Surrogate-model predictions

TaP(001) grown on HfSe2(0001) by surrogate r²SCAN+rVV10 (remark: this method failed a lab check: work of separation) -> work of separation 2.02 J/m²